Surrogate-model predictions for real and hypothetical materials (not simulated directly)

[ML-r2SCAN+rVV10 with HSE06 band edges] cubic Cu₃TaSe₄ (110) deposited on orthorhombic SrCaSi (100): valence band offset E_v(Cu₃TaSe₄) − E_v(SrCaSi) = -1.5 eV
[ML-r2SCAN+rVV10 with HSE06 band edges] hexagonal K₃Bi (0001) deposited on cubic C (100): valence band offset E_v(K₃Bi) − E_v(C) = 1.2 eV
[ML-r2SCAN+rVV10 with HSE06 band edges] 2H-AgAlO₂ (112̄0) deposited on trigonal CaZn₂P₂ (0001): valence band offset E_v(AgAlO₂) − E_v(CaZn₂P₂) = -1.9 eV
[ML-r2SCAN+rVV10 with HSE06 band edges] Pmc21 AlGaN2(100) [wurtzite (11-20)] on R-3 BaSnF6(01-12): valence band offset E_v(AlGaN₂) − E_v(BaSnF₆) = 4.0 eV
[ML-r2SCAN+rVV10 with HSE06 band edges] R-3m GeSb2Te4(0001) on Pnma LaGaO3(110): valence band offset E_v(GeSb₂Te₄) − E_v(LaGaO₃) = 2.6 eV
[ML-r2SCAN+rVV10 with HSE06 band edges] Cc Cu2GeS3(010) on P21/c LaTaO4(001), fit 2: valence band offset E_v(Cu₂GeS₃) − E_v(LaTaO₄) = 3.0 eV
[ML-r2SCAN+rVV10 with HSE06 band edges] Cmc21 Ag5SbS4(010) on F-43m ZnS(111)A: valence band offset E_v(Ag₅SbS₄) − E_v(ZnS) = 0.9 eV
[ML-r2SCAN+rVV10 with HSE06 band edges] Pmc21 ScAlN2(010) [wurtzite (10-10)] on Pc Ag2ZnSiS4(010): valence band offset E_v(ScAlN₂) − E_v(Ag₂ZnSiS₄) = -0.1 eV